# Output of a DFT surrogate for known or invented materials (not simulated directly)

ML-r2SCAN+rVV10 run on Pb (001) bonded to Nb2C (0001) finished: metal–substrate distance = 2.42 angstrom
ML-r2SCAN+rVV10 run on V(110) on CoSi2(111) (fluorite structure) finished: metal–substrate distance = 1.86 angstrom
ML-r2SCAN+rVV10 run on Co (0001) bonded to ZrC (110) finished: metal–substrate distance = 1.62 angstrom
ML-r2SCAN+rVV10 run on TiN(001) on NaCl(110) (rock salt structure) finished: metal–substrate distance = 2.79 angstrom
ML-r2SCAN+rVV10 run on Cd(0001) on SiO2(001) (α-cristobalite structure) finished: metal–substrate distance = 1.49 angstrom
ML-r2SCAN+rVV10 run on Hf (0001) bonded to Ta2O5 (110) finished: metal–substrate distance = 1.13 angstrom
ML-r2SCAN+rVV10 run on RuAl(110) on TiC(110) (rock salt structure) finished: metal–substrate distance = 1.57 angstrom
ML-r2SCAN+rVV10 run on Sn (100) bonded to β-silicon nitride-type Si3N4 (10−10) finished: metal–substrate distance = 2.29 angstrom